Machine-learning estimates, not calculations

ML-r²SCAN+rVV10 predicts that the Co2MnSi(111)/Ta6S(001) interface has a work of separation (WoS) of 4.9 J m⁻².

ML-r²SCAN+rVV10 gives the SrNbO3(010)/LaRh2(110) interface a work of separation (WoS) of 2.4 J m⁻².

ML-r²SCAN+rVV10 gives the Pd(111)/LaMg3(100) interface a work of separation (WoS) of 3.7 J m⁻².

ML-r²SCAN+rVV10 predicts that the Ti2Se(010)/rhombohedral GeTe(11-20) interface (remark: this method failed a lab check: work of separation) has a work of separation (WoS) of 2.1 J m⁻².